Rough figures, taken from calculations and perturbed at random

Within approximate hybrid DFT (HSE06), interstitial Sb (Sb(i)) diffusion in β-Si3N4 (#176) (q=+1) is found to have a migration barrier (along [0 0 1]) of 0.1 eV.

Within approximate DFT (r2SCAN), interstitial Hf (Hf(i)) diffusion in fluorite-type CaF2 (#225) (q=+4) (remark: 3 of the search's elastic bands or relaxations gave no result, which could hide a lower path; In r2SCAN a form with the displaced host atom further from the guest, or the host further rearranged, lies up to 0.7 eV below the lowest compact form; The r2SCAN search in 324 sites also met a path whose top is at only about 2.3 eV) is found to have a migration barrier (in all three dimensions) of 2.49 eV.

Within approximate DFT (r2SCAN), Sn migration by the vacancy mechanism in Ti (P63/mmc) (hcp, on Ti's site, paired with a vacancy of Ti) is found to have a migration barrier (within the (0 0 1) plane) of 0.46 eV.

Within approximate hybrid DFT (HSE06), interstitial Ar (Ar(i)) diffusion in ordered zinc-blende InGaAs2 (#115) (q=0) (remark: In r2SCAN, at the highest saddle, a mostly filled level lies 0.19 eV above the host's conduction edge, so with that method's gap the defect may not hold this charge there) is found to have a migration barrier (within the (0 0 1) plane) of 0.71 eV.

Vacancy-mediated Te diffusion on the C sublattice in diamond-cubic C (#227) (q=0) was studied in approximate hybrid DFT (HSE06) (remark: r2SCAN's barrier changed by -0.51 eV from the smaller supercell to the larger, so it may not be converged in the cell's size), where its migration barrier (in all three dimensions) equals 11.08 eV.

Vacancy-mediated Sc diffusion on the Al sublattice in corundum Al2O3 (#167) (q=-3) was studied in approximate hybrid DFT (HSE06), where its migration barrier (in all three dimensions) equals 3.16 eV.

Vacancy-mediated Zn diffusion on the Ti sublattice in C54 TiSi2 (#70) was studied in approximate DFT (r2SCAN), where its migration barrier (along [1 0 -1]) equals 3.36 eV.

Vacancy-mediated Re diffusion on the Mo sublattice in bcc Mo (#229) was studied in approximate DFT (r2SCAN), where its migration barrier (in all three dimensions) equals 2.08 eV.

Interstitial F (F(i)) diffusion in zinc-blende BAs (#216) (q=-1) was studied in approximate hybrid DFT (HSE06), where its migration barrier (in all three dimensions) equals 0.88 eV.

Within approximate DFT (r2SCAN), interstitial Zr (Zr(i)) diffusion in diamond-cubic Si (#227) (q=+1, unpaired electrons: 3) (remark: If the spin changes on the way, to 1 unpaired electrons, the barrier in r2SCAN could be as low as 2.15 eV; If the spin changes on the way, to 1 unpaired electrons, the barrier in HSE06 could be as low as 2.20 eV) is found to have a migration barrier (in all three dimensions) of 2.07 eV.

Within approximate DFT (r2SCAN), Zn migration by the interstitial mechanism in BN (F-43m) (zinc-blende, charge +2) is found to have a migration barrier (in all three dimensions) of 1.1 eV.

Vacancy-mediated Si diffusion on the Ga sublattice in zinc-blende GaAs (#216) (q=-2) was studied in approximate DFT (r2SCAN), where its migration barrier (in all three dimensions) equals 1.87 eV.